Surrogate-model predictions

1. baddeleyite-type HfO2, single Ta atom replacing Hf and the Mn interstitial side by side: ML-estimated HSE06 charge-conserving binding energy for Ta_Hf(+1) + Mn_i(+2) → Ta_Hf–Mn_i(+3) -0.34 eV
2. hafnon (HfSiO4), Si vacancy paired with interstitial Co: ML-HSE06 (remark: shallow levels aren't counted) location of ε(+3/+2) above the valence band edge 0.33 eV